Approximate values from a learned model (not first-principles results).

compound & symmetry & method & remark & result \\
\hline
amorphous Si84La11Al5 oxynitride with 27% N & - & ML-r²SCAN & a learned potential made the glass & per-atom formation energy -2.43 eV/atom \\
O in Co at 550 K & - & ML-r²SCAN & - & Gibbs free energy of grain boundary segregation -1.04 eV \\
PbTiO₃/BiInO₃ heterostructure grown on CaHfO₃(001) & - & an ML model of a dielectric-dependent hybrid with spin–orbit coupling & this method failed a lab check & Ec(BiInO₃) - Ec(PbTiO₃) 0.97 eV \\
Ba₂ZnAs₂ & No. 36 & ML-HSEsol & - & total (electronic + ionic) dielectric constant 18.3 \\
Au in Cu at 500 K & - & ML-r²SCAN & - & Gibbs free energy of grain boundary segregation -0.33 eV \\
Cs₃Tl(SeO₄)₂ & No. 164 & ML-r²SCAN & - & mh* 3.16 m0 \\
Sb₂As₂C₂Br₅ & No. 166 & ML-r²SCAN+rVV10 & - & predicted band gap 0.40 eV \\
Mo3Se2S4 & P-6m2 & ML-HSE & - & predicted band gap 1.08 eV \\